Surrogate-model predictions

ML-predicted r2SCAN+rVV10 predicts that the CdUO₄(010) (Cmmm)/CaMg₂N₂(101̄1) (P3̄m1) interface has a work of separation of 1.05 J m-2.
ML-predicted r2SCAN+rVV10 gives the Si₃Ge(110) (P4̄m2) [diamond structure (100)]/KZnF₃(100) (Pm3̄m) interface a work of separation of 1.12 J m-2.
ML-predicted r2SCAN+rVV10 predicts that Fd-3m PrPt2(100) on R-3m NaHoS2(10-14) (remark: this method failed a lab check: work of separation) has a work of separation of 1.41 J m-2.
ML-predicted r2SCAN+rVV10 gives the Ni(111) (Fm3̄m)/GaS(0001) (P6₃/mmc) interface (remark: this method failed a lab check: work of separation) a work of separation of 0.99 J m-2.
ML-predicted r2SCAN+rVV10 predicts that Pa-3 PtAs2(110) on Fm-3m BaF2(110) has a work of separation of 0.47 J m-2.
ML-predicted r2SCAN+rVV10 gives Fm-3m Au(110) on Fd-3m CoCr2O4(110) (remark: this method failed a lab check: work of separation) a work of separation of 1.18 J m-2.
ML-predicted r2SCAN+rVV10 predicts that the Cu₂GeTe₃(121) (Imm2)/ZrGe(010) (Pnma) interface has a work of separation of 1.53 J m-2.
ML-predicted r2SCAN+rVV10 gives the SrSn(010) (Cmcm)/LuPO₄(110) (I4₁/amd) interface (remark: this method failed a lab check: work of separation) a work of separation of 0.91 J m-2.
ML-predicted r2SCAN+rVV10 predicts that the Co₂MnSi(111) (Fm3̄m)/La₃TaO₇(110) (Cmcm) interface (remark: this method failed a lab check: work of separation) has a work of separation of 1.89 J m-2.
ML-predicted r2SCAN+rVV10 predicts that the WP₂(021) (Cmc2₁)/TbHg(100) (Pm3̄m) interface has a work of separation of 3.46 J m-2.
ML-predicted r2SCAN+rVV10 predicts that the SrCO₃(101) (Pnma)/Ge₂Sb₂Te₅(0001) (P3̄m1) interface has a work of separation of 0.24 J m-2.
ML-predicted r2SCAN+rVV10 gives the MoN(112̄0) (P6₃mc)/NiS(101̄1) (R3m) interface a work of separation of 3.01 J m-2.
ML-predicted r2SCAN+rVV10 gives the Ta₂B(101) (I4/mcm)/Ca₂Ge(001) (Pnma) interface (remark: this method failed a lab check: work of separation) a work of separation of 2.09 J m-2.
ML-predicted r2SCAN+rVV10 predicts that the YSe(100) (Fm3̄m)/CaSe(100) (Fm3̄m) interface (remark: this method failed a lab check: work of separation) has a work of separation of 1.16 J m-2.
ML-predicted r2SCAN+rVV10 predicts that F-43m AlSb(100) on P4/nmm SrTiN2(001) has a work of separation of 0.71 J m-2.
ML-predicted r2SCAN+rVV10 predicts that P63/mmc Tc(10-10) on P-31m Ta2N(11-2-1) has a work of separation of 5.05 J m-2.
ML-predicted r2SCAN+rVV10 predicts that the V₃B₄(001) (Immm)/TaNi₃(001) (Pmmn) interface has a work of separation of 4.88 J m-2.
ML-predicted r2SCAN+rVV10 gives the Ir₂P(111) (Fm3̄m)/CaTi₂O₄(001) (Cmcm) interface a work of separation of 1.88 J m-2.
ML-predicted r2SCAN+rVV10 predicts that the W(100) (Im3̄m)/TiRu(110) (Pm3̄m) interface has a work of separation of 5.17 J m-2.
ML-predicted r2SCAN+rVV10 predicts that Pm-3m PrB6(111) on I41/amd ScVO4(100) (remark: this method failed a lab check: work of separation) has a work of separation of 0.8 J m-2.
ML-predicted r2SCAN+rVV10 gives Im-3m Ta(100) on I4/mmm Y2BiO2(103) a work of separation of 2.38 J m-2.
ML-predicted r2SCAN+rVV10 predicts that the WN(0001) (P6̄m2)/Co₂MnSn(100) (Fm3̄m) interface has a work of separation of 5.64 J m-2.
ML-predicted r2SCAN+rVV10 predicts that the LaCuO₂(011̄2) (R3̄m)/CdGeAs₂(100) (I4̄2d) interface has a work of separation of 0.87 J m-2.
ML-predicted r2SCAN+rVV10 predicts that the Hf(0001) (P6₃/mmc)/IrSi(010) (Pnma) interface has a work of separation of 5.27 J m-2.